Machine-learning estimates, not calculations

- m-HfO2, In_Hf-N_i pair: ML-predicted HSE06 stabilization energy of the pair in In_Hf(-1) + N_i(-1) → In_Hf–N_i(-2) -0.11 eV